| Formula | Symmetry | Case | Method | Remark | Result |
|---|---|---|---|---|---|
| Ti₂RhPd₅ intermetallic | Pbam | - | ML-r2SCAN meta-GGA | - | compression modulus 204 GPa |
| crystalline W₃Hf/alumina | - | - | ML-r2SCAN meta-GGA | a learned potential made the glass | rigid work of separation 3.35 J m⁻² |
| amorphous As56Zn32In12 oxide | - | - | ML-r2SCAN with HSE06's shift | a learned potential made the glass; this method failed a lab check | estimated Tauc-plot optical bandgap 3.53 eV |
| Ni₂Ta₃Y₆LaGe₃ | C2/m | - | ML-r2SCAN meta-GGA | - | ω_p 1.96 eV |
| MgCa₄O₅ (magnesium calcium oxide) | I4/m | - | ML-r2SCAN, without spin-orbit coupling, over all directions | - | electron effective mass m* 0.61 m₀ |
| P63/mmc Ti(10-10) on P4/mmm TlAlF4(001) | - | - | ML-r2SCAN+rVV10 with HSE06 band edges | this method failed a lab check | Schottky barrier to the conduction band 1.18 eV |
| PaTi4S8 | C2/m | - | ML-HSE06 hybrid DFT | - | estimated band-gap energy 0.05 eV |
| Rh₄Ru₂PdCrV₄ | P3 | - | ML-r2SCAN meta-GGA | - | ΔE_f -0.28 eV/atom |
| As₂S₃O₁₂ | P2₁/c | neutral V_O defect, in the oxygen-rich limit | ML-r2SCAN meta-GGA | - | energy of formation 1.93 eV |
| ML indium monoselenide in contact with nickel monoaluminide (110) | - | - | ML-r2SCAN+rVV10 with HSE06 band edges | this method failed a lab check | Schottky barrier to the conduction band 0.49 eV |
| Ca3Bi2Sb2Pt6Se6S9 | P-1 | (110) surface, from the bulk band edges | ML-HSE06 hybrid DFT | - | ionisation energy 5.48 eV |
| Cr(110) on MgTiO3(0001) (ilmenite structure) | - | - | ML-r2SCAN+rVV10 | this method failed a lab check | work of separation W_sep 1.31 J m⁻² |
| cubic xenon (110) on hexagonal gallium nitride (101̄0) | - | - | ML-r2SCAN+rVV10 | this method failed a lab check | work of separation W_sep 0.22 J m⁻² |
| CaSnGe (calcium tin germanide) | Cmcm | (130) surface plane | ML-r2SCAN+rVV10 | - | WF 3.70 eV |
| Mg₁₄TiZn intermetallic | P6̄m2 | - | ML-r2SCAN meta-GGA | - | ω_p 3.86 eV |
| amorphous Si₂₉.₁Mg₆.₄O₆₄.₅ | - | - | ML-HSE06 hybrid DFT | a learned potential made the glass | estimated energy gap including band tails 5.70 eV |